Machine-learning estimates, not calculations

Formula; Theory; Remark; Work of separation [J/m²]
P63/mmc Pt2B(0001) on P63mc PbI2(0001) [4H polytype]; estimated r2SCAN+rVV10; this method failed a lab check: work of separation; 0.63
cubic HfRu(100) with a fcc Cu(100) overlayer; estimated r2SCAN+rVV10; -; 3.64
cubic SrS(100) with a cubic AlP(110) overlayer; estimated r2SCAN+rVV10; -; 0.45
P4/mmm MnIr(112) on Pm-3m Sr3BiN(110); estimated r2SCAN+rVV10; this method failed a lab check: work of separation; 1.55
Mo2C(101)/Al(001) interface; estimated r2SCAN+rVV10; this method has passed no lab check, and failed one on pairs that react; 3.74
P21/c MoO2(10-1) on Cmmm Ta5B6(010); estimated r2SCAN+rVV10; -; 2.62
perovskite KMgH3(100) with a tetragonal CoPt(001) overlayer; estimated r2SCAN+rVV10; this method failed a lab check: work of separation; 0.88
trigonal SrMg2N2(10-11) with an orthorhombic PtSi(011) overlayer; estimated r2SCAN+rVV10; this method failed a lab check: work of separation; 2.11
rock-salt InTe(111) with an orthorhombic NbB(010) overlayer; estimated r2SCAN+rVV10; -; 2.7
anti-ThCr2Si2-type La2BiO2(101) with a tetragonal NbPd3(101) overlayer; estimated r2SCAN+rVV10; -; 2.62
trigonal GeO2(10-11) with a MAX-phase V2GaC(0001) overlayer; estimated r2SCAN+rVV10; this method failed a lab check: work of separation; 3.56
cubic LaNi2(110) with a D022 NbGa3(112) overlayer; estimated r2SCAN+rVV10; -; 2.96
I4/mmm Bi2O2Se(112) on Fm-3m CdF2(111); estimated r2SCAN+rVV10; -; 0.62
YVO4(110)/CoAl(110) interface; estimated r2SCAN+rVV10; this method failed a lab check: a work of adhesion's change between two substrates; 1.17
SiO2(101) (I-42d) with a hexagonal C(0001) overlayer; estimated r2SCAN+rVV10; this method failed a lab check: work of separation; 0.2
rhombohedral RbLuO2(0001) with a cubic Ba2MgWO6(110) overlayer; estimated r2SCAN+rVV10; -; 0.36